Within ML-r2SCAN, amorphous W63Y37 at 2.994 g/cm³ (remark: a learned potential made the glass) is found to have a static dielectric constant of 17.
Within ML-r2SCAN, Y-H-C glass (24 at.% H and 19 at.% C, balance Y, 2.288 g/cm3) (remark: a learned potential made the glass) is found to have a static dielectric constant of 16.
S-Sc-Te glass (31 at.% Sc and 21 at.% Te, balance S) was studied in ML-r2SCAN (remark: a learned potential made the glass), where its static dielectric constant equals 22.
Within ML-r2SCAN, HfWSiON glass (19.6 at.% Hf, 11.5 at.% W, 2.7 at.% Si, 40.4 at.% O and 25.8 at.% N) (remark: a learned potential made the glass) is found to have a static dielectric constant of 19.
Within ML-r2SCAN, amorphous B52Sc48 oxynitride with 49% N (remark: a learned potential made the glass) is found to have a static dielectric constant of 13.
Within ML-r2SCAN, amorphous Sn52Ga31In17 oxide (remark: a learned potential made the glass) is found to have a static dielectric constant of 14.
Within ML-r2SCAN, lanthanum barium silicon oxide glass (La0.54Ba0.27Si0.19O1.46) (remark: a learned potential made the glass) is found to have a static dielectric constant of 19.
Within ML-r2SCAN, Si-Y-W-O glass (cation ratio Si:Y:W = 89:6:5) (remark: a learned potential made the glass) is found to have a static dielectric constant of 4.5.
Within ML-r2SCAN, tin silicon aluminum oxide glass (Sn0.53Si0.28Al0.19O1.905) (remark: a learned potential made the glass) is found to have a static dielectric constant of 10.
amorphous Si12Te54Sb13S21 was studied in ML-r2SCAN (remark: a learned potential made the glass), where its static dielectric constant equals 22.
Within ML-r2SCAN, amorphous B48Sb11Sn15Mg26 (remark: a learned potential made the glass) is found to have a static dielectric constant of 19.
aluminum barium germanium zirconium oxide glass (Al0.45Ba0.27Ge0.23Zr0.05O1.505) was studied in ML-r2SCAN (remark: a learned potential made the glass), where its static dielectric constant equals 10.
Within ML-r2SCAN, amorphous Si61Ta39 at 2.476 g/cm³ (remark: a learned potential made the glass) is found to have a static dielectric constant of 19.
amorphous La47Si37O16 oxynitride with 5% N was studied in ML-r2SCAN (remark: a learned potential made the glass), where its static dielectric constant equals 16.
Within ML-r2SCAN, amorphous Ge56As24S20 (remark: a learned potential made the glass) is found to have a static dielectric constant of 21.
Within ML-r2SCAN, Ti-Sb-Si-Se glass (23 at.% Sb, 22 at.% Si and 20 at.% Se, balance Ti) (remark: a learned potential made the glass) is found to have a static dielectric constant of 21.
Within ML-r2SCAN, zinc indium silicon oxide glass (Zn0.58In0.3Si0.12O1.27) (remark: a learned potential made the glass) is found to have a static dielectric constant of 13.
aluminum tin indium oxide glass (Al0.45Sn0.38In0.17O1.69) was studied in ML-r2SCAN (remark: a learned potential made the glass), where its static dielectric constant equals 12.
Se-Ge-Ga glass (35 at.% Ge and 24 at.% Ga, balance Se) was studied in ML-r2SCAN (remark: a learned potential made the glass), where its static dielectric constant equals 17.
Within ML-r2SCAN, hafnium silicon boron oxide glass (Hf0.7Si0.19B0.11O1.945) (remark: a learned potential made the glass) is found to have a static dielectric constant of 14.
Within ML-r2SCAN, aluminum titanium hafnium zirconium oxide glass (Al0.58Ti0.17Hf0.17Zr0.08O1.71) (remark: a learned potential made the glass) is found to have a static dielectric constant of 14.
Ti-Al-O glass (cation ratio Ti:Al = 87:13) was studied in ML-r2SCAN (remark: a learned potential made the glass), where its static dielectric constant equals 28.
Within ML-r2SCAN, zinc silicon tungsten oxide glass (Zn0.56Si0.23W0.21O1.65) (remark: a learned potential made the glass) is found to have a static dielectric constant of 10.
zinc tin gallium oxide glass (Zn0.44Sn0.4Ga0.16O1.48) was studied in ML-r2SCAN (remark: a learned potential made the glass), where its static dielectric constant equals 14.
Within ML-r2SCAN, tellurium niobium oxide glass (Te0.52Nb0.48O2.24) (remark: a learned potential made the glass) is found to have a static dielectric constant of 26.
amorphous P60La22Nb18 oxide was studied in ML-r2SCAN (remark: a learned potential made the glass), where its static dielectric constant equals 11.
Within ML-r2SCAN, AlHfON glass (33.5 at.% Al, 6.9 at.% Hf, 50.6 at.% O and 8.9 at.% N) (remark: a learned potential made the glass) is found to have a static dielectric constant of 11.
Within ML-r2SCAN, (Ti0.69Hf0.31)O2 glass (remark: a learned potential made the glass) is found to have a static dielectric constant of 26.
Within ML-r2SCAN, Sb-Te-Se glass (33 at.% Te and 22 at.% Se, balance Sb) (remark: a learned potential made the glass) is found to have a static dielectric constant of 42.
Si-Li-O glass (cation ratio Si:Li = 85:15) was studied in ML-r2SCAN (remark: a learned potential made the glass), where its static dielectric constant equals 4.5.
amorphous Ca74Y21Si5 oxide was studied in ML-r2SCAN (remark: a learned potential made the glass), where its static dielectric constant equals 14.
Te-Ge-Se glass (31 at.% Ge and 4 at.% Se, balance Te) was studied in ML-r2SCAN (remark: a learned potential made the glass), where its static dielectric constant equals 26.